Machine-learning estimates, not calculations

With surrogate r²SCAN+rVV10, we obtain for a cubic CoSi(100)/orthorhombic Ni$_2$Si(001) stack a work of separation of 3.57 J/m^2.
Calculations on a ζ-Fe2N-type V$_2$C(010)/cubic RuAl(100) stack with surrogate r²SCAN+rVV10 yield a work of separation of 5.63 J/m^2.
With surrogate r²SCAN+rVV10, we obtain for a cubic Co$_2$MnSi(110)/face-centered cubic Au(110) stack a work of separation of 3.03 J/m^2.
Calculations on a bct In(110)/face-centered cubic Au(110) stack with surrogate r²SCAN+rVV10 yield a work of separation of 2.13 J/m^2.
Calculations on a cubic YP(100)/trigonal HfTe$_2$(0001) stack with surrogate r²SCAN+rVV10 yield a work of separation of 0.5 J/m^2.
With surrogate r²SCAN+rVV10, we obtain for a rhombohedral PtTe(0001)/monoclinic As$_2$Te$_3$(100) stack (remark: this method failed a lab check: work of separation) a work of separation of 0.28 J/m^2.
Calculations on C2/m Ni3Sn4(001) on P63/mmc C(0001) with surrogate r²SCAN+rVV10 yield a work of separation of 0.39 J/m^2.
With surrogate r²SCAN+rVV10, we obtain for a L12-ordered CuAu$_3$(110)/antifluorite Rh$_2$P(110) stack a work of separation of 3.16 J/m^2.
Calculations on Fd-3m TiW(110) [bcc (110)] on F-43m SiGe(110) with surrogate r²SCAN+rVV10 (remark: this method failed a lab check: work of separation) yield a work of separation of 3.49 J/m^2.
Calculations on a ReO3-type ScF$_3$(110)/cubic K$_2$PdCl$_6$(110) stack with surrogate r²SCAN+rVV10 yield a work of separation of 0.46 J/m^2.
With surrogate r²SCAN+rVV10, we obtain for a tetragonal ZrSiS(001)/Pu2C3-type Y$_2$C$_3$(100) stack a work of separation of 1.5 J/m^2.
With surrogate r²SCAN+rVV10, we obtain for a hexagonal SrAs(10-10)/monoclinic TiS$_3$(001) stack a work of separation of 0.87 J/m^2.
Calculations on a body-centered cubic W(110)/cubic Cu$_3$TaSe$_4$(100) stack with surrogate r²SCAN+rVV10 (remark: this method failed a lab check: work of separation) yield a work of separation of 1.64 J/m^2.
Calculations on a full-Heusler Co$_2$MnGe(111)/cubic GaAs(111)B stack with surrogate r²SCAN+rVV10 (remark: this method failed a lab check: work of separation) yield a work of separation of 2.9 J/m^2.
Calculations on a trigonal Ti$_3$O(0001)/trigonal V$_6$C$_5$(0001) stack with surrogate r²SCAN+rVV10 yield a work of separation of 6.57 J/m^2.
Calculations on a rhombohedral RbSmS$_2$(10-14)/rhombohedral RbTbSe$_2$(10-14) stack with surrogate r²SCAN+rVV10 yield a work of separation of 0.97 J/m^2.
With surrogate r²SCAN+rVV10, we obtain for P-4m2 InGaAs2(100) [zincblende (110)] on I4/mmm Th2N2Te(101) a work of separation of 0.69 J/m^2.
With surrogate r²SCAN+rVV10, we obtain for a hexagonal TiSe(10-10)/hexagonal NbN(10-12) stack a work of separation of 2.84 J/m^2.
Calculations on a cubic VFeSb(110)/trirutile-type Bi$_2$MgO$_6$(110) stack with surrogate r²SCAN+rVV10 yield a work of separation of 4.8 J/m^2.
With surrogate r²SCAN+rVV10, we obtain for a cubic LaZn(111)/hexagonal Nb$_4$AlC$_3$(0001) stack a work of separation of 2.95 J/m^2.
Calculations on a tetragonal TaP(001)/cubic Laves phase LuIr$_2$(100) stack with surrogate r²SCAN+rVV10 yield a work of separation of 4.6 J/m^2.
Calculations on the Re(0001)/Si-terminated RuSi(111) (caesium chloride type) interface with surrogate r²SCAN+rVV10 (remark: this method has passed no lab check, and failed one on pairs that react) yield a work of separation of 4.29 J/m^2.
Calculations on the In(101)/V-terminated V$_3$Si(111) (A15 type) interface with surrogate r²SCAN+rVV10 (remark: this method has passed no lab check, and failed one on pairs that react) yield a work of separation of 2.89 J/m^2.
With surrogate r²SCAN+rVV10, we obtain for a tetragonal Ta$_2$Se(001)/B1 LaBi(100) stack a work of separation of 0.6 J/m^2.